Machine-learning estimates for known or invented materials.

- BaTeO4 in I41/a, (310) surface, from the bulk band edges: ML-r2SCAN meta-GGA ionization energy 7.44 eV
- Li2CdSiSe2S2 in Fmm2, (010) surface, from the bulk band edges: ML-HSE06 hybrid DFT ionization energy 6.71 eV
- rhombohedral PtRh₃Zr₃YSb₄(0001) slab in R3m, #160, from the bulk band edges: ML-HSE06 hybrid DFT ionization energy 3.47 eV
- orthorhombic SnS (tin monosulfide) in Cmcm, #63, (111) face, from the bulk band edges: ML-HSE06 hybrid DFT ionization energy 4.76 eV
- rhombohedral Re₆Sr₂S₁₁(01-12) slab in R-3c, #167, from the bulk band edges: ML-r2SCAN meta-GGA ionization energy 4.69 eV
- α-zinc chloride(103) slab, from the bulk band edges: ML-HSE06 hybrid DFT ionization energy 9.11 eV
- trigonal Nb₂MgNa₂SrO₈(10-10) slab in P-3, #147, from the bulk band edges: ML-HSE06 hybrid DFT ionization energy 7.08 eV
- Ba3ZrSe5 in I4/mcm, (112) surface, from the bulk band edges: ML-r2SCAN+rVV10 ionization energy 3.61 eV